formula, theory, result
cubic InP(110) deposited on cubic BaSnO₃(100), ML-r2SCAN+rVV10 with HSE06 band edges, valence band offset ΔEv (positive if lower in BaSnO₃) 1.96 eV
hexagonal NaO(10-10) deposited on rhombohedral BaGeF₆(11-20), ML-r2SCAN+rVV10 with HSE06 band edges, valence band offset ΔEv (positive if lower in BaGeF₆) 4.88 eV
cubic RuSi(100) deposited on trigonal CaCd₂As₂(10-11), ML-r2SCAN+rVV10 with HSE06 band edges, valence band offset ΔEv (positive if lower in CaCd₂As₂) -0.01 eV
trigonal SnS₂(0001) deposited on hexagonal CdS(10-10), ML-r2SCAN+rVV10 with HSE06 band edges, valence band offset ΔEv (positive if lower in CdS) -1.00 eV